Neural-network predictions for possibly hypothetical materials (not simulated directly):

Task: estimate the ML-r2SCAN+rVV10 shifted to the HSE06 gap result for Sr6SbP2N (P21/c).
Answer: direct absorption onset at α = 1 μm⁻¹ 1.61 eV

Task: estimate the ML-r2SCAN+rVV10 shifted to the HSE06 gap result for Cs2SrCaSb2 (P4/nmm).
Answer: direct absorption onset at α = 1 μm⁻¹ 2.35 eV

Q: What does ML-r2SCAN shifted to the HSE06 gap give for LiCoSe2 (P-1)?
A: The direct absorption onset at α = 1 μm⁻¹ is 1.45 eV.

Q: What does ML-r2SCAN+U shifted to the HSE06 gap give for Cd2VO4 (I41/amd)?
A: The direct absorption onset at α = 1 μm⁻¹ is 2.39 eV.

Q: What does ML-r2SCAN+U shifted to the HSE06 gap give for K2WF6 (P42/mnm)?
A: The direct absorption onset at α = 1 μm⁻¹ is 6.27 eV.

Task: estimate the ML-r2SCAN shifted to the HSE06 gap result for ZnP2O6 (C2/c).
Answer: direct absorption onset at α = 1 μm⁻¹ 7.61 eV

Q: What does ML-r2SCAN+rVV10 shifted to the HSE06 gap give for Cs2LiGaP2 (Imm2)?
A: The direct absorption onset at α = 1 μm⁻¹ is 2.18 eV.

Task: estimate the ML-r2SCAN+rVV10 shifted to the HSE06 gap result for B12H24Se4 (P21).
Answer: direct absorption onset at α = 1 μm⁻¹ 5.40 eV

Task: estimate the ML-r2SCAN+rVV10 shifted to the HSE06 gap result for BaAg2SiSe3S (P1).
Answer: direct absorption onset at α = 1 μm⁻¹ 2.69 eV

Task: estimate the ML-r2SCAN+rVV10 shifted to the HSE06 gap result for C2H13NO12S2U (P-1).
Answer: direct absorption onset at α = 1 μm⁻¹ 4.73 eV

Q: What does ML-r2SCAN shifted to the HSE06 gap + SOC give for La3BiO4Cl4 (Amm2)?
A: The direct absorption onset at α = 1 μm⁻¹ is 4.66 eV.

Q: What does ML-r2SCAN+U shifted to the HSE06 gap give for MgCo2(PS4)2Br2 (P-1)?
A: The direct absorption onset at α = 1 μm⁻¹ is 2.41 eV.